Estimates, from a fitted model

ML-estimated a-axis lattice constant [Å]
In3Au2Mo3 [P-62m] is 6.6
Zn3AsF3 [Pm-3m] is 5.75
Co6Te3Br2O12 [P42/mbc, No. 135] is 6.5
Dy2MnO2 [I4/mmm, No. 139] is 4.57
TmIn2.85Ag0.15 [Pm-3m, No. 221] is 7.3
Zr3Nb3O [Fd-3m, No. 227] is 10.8
B2Mg2Ni5Si [P4/mbm, No. 127] is 9.9
Fe12P7Sc2 [P-6, No. 174] is 8.8
HoSbNi4 [P6/mmm, No. 191] is 5.67
KTbO2 [P63/mmc, No. 194] is 3.47
DyCuGe [P63/mmc, No. 194] is 4.22
DyInNb [P-62m, No. 189] is 5.57
Ta3.87Zr1.03Nb0.057V0.003Hf0.03C4.72 [Fm-3m] is 5.00
Ta0.7Zr0.3Al3 [Pm-3m, No. 221] is 3.96
Bi1.9008Nd0.0192Ru2O6.88 [Fd-3m] is 10.7
DyFeGe [P4/nmm] is 4.21
CaSiCo6O12 [I41/acd] is 9.4
YEr2O2 [I4/mmm, No. 139] is 4.14
Ba6Sm2Ti4S17 [P63/mmc, No. 194] is 7.5
Nd3CrS7Co [P63, No. 173] is 10.0
HoCr1.94Mo0.06Si2 [I4/mmm] is 3.98
TmFe4Ge2 [P42/mnm, No. 136] is 7.3
Sr2VO2Cu1.98S1.97Se0.03 [I4/mmm, No. 139] is 3.96
Al9.6Co20.4Cu5.33Fe24.67Ni40 [Fm-3m, No. 225] is 3.43
CsBaSb [P4/nmm, No. 129] is 6.22
TiAl12 [I4/mmm, No. 139] is 8.3
MgZnY0.1Fe3.9O8 [Fd-3m, No. 227] is 8.7
Ag2Mg(SeO3)2 [R-3m, No. 166] is 6.24
La0.58Ce0.42Sn3 [Pm-3m, No. 221] is 4.78
Zr3NiN [Pm-3m, No. 221] is 4.74
AlSiNi5 [P4/mmm, No. 123] is 3.66
Ce1.9Ca0.1Co17C1.77 [R-3m] is 8.3